Machine-learning estimates for known or invented materials (not calculations):

Calculations on Ba2OTe (001) in P4/nmm with ML-r2SCAN+rVV10 yield an ionisation energy of 4.08 eV.